Machine-learning estimates, not calculations

According to ML-r2SCAN+rVV10, Pnma MoGe2(100)/P6/mmm AlB2(10-11) has a work of separation of 2.02 J/m^2.

According to ML-r2SCAN+rVV10, Fm-3m LiF(100)/Fm-3m PbSe(110) has a work of separation of 0.3 J/m^2.